Estimates, from a fitted model

ML-estimated band gap [eV]
Ni₀.₀₁P₀.₉₉ (R3̄m) = 1.12
Ag3TaTe2O2 = 1.44
Eu₂CuSi₂O₇ = 2.55
NaLaK₂Cl₆ = 6.47
LiDySiS₄ = 3.48
RbPNF₃ = 7.10
Ge₀.₉₅Bi₀.₀₅O₂ = 4.44
Bi0.56Sb0.44SeI = 1.39
La0.04Ce1.96SeS2 = 1.70
Mo4Bi2O15 (P-1) = 2.79
SnSe₁.₆S₀.₄ = 1.36
Ga₀.₃₁In₁.₆₉Se₃ = 1.93
BiOBr0.84I0.16 = 2.15
GeS₃ (P2₁/m) = 2.66
ZnGe₀.₂Si₀.₈N₂ = 4.15
Ge₀.₂Te₀.₇₂Pb₀.₂₈Se₀.₈ = 0.76
InSb₂Se₄Cl (C2/m) = 1.36
Sr₀.₁Te₀.₆Pb₀.₉Se₀.₃₅S₀.₀₅ = 0.45
Cs2Ca6ZrN6 = 2.27
SrPr₂CoO₅ (I4/mcm) = 2.16
Al₀.₁₅Cd₀.₉Sb₀.₁Te₀.₈₅ = 1.39
CaZn₂As₁.₉₄P₀.₀₆ = 1.24
NaNbS₂O₇ = 3.52
SrZn0.98Si0.02GeS4 = 3.47
Nd3Si2BrO8 = 5.62
La₂Zr₁.₉₇Ir₀.₀₃O₇ = 4.26
Sr₉Eu₀.₃Rh₇.₇O₂₄ = 0.76
Nb₀.₇₅Ta₀.₂₅F₅ = 6.12
NaGe₃BiSe₈ = 1.58
Ba2TbTaO6 (Fm-3m) = 4.37
TmN0.7O0.3 = 1.86
CuMo₃Se₁₀ = 0.83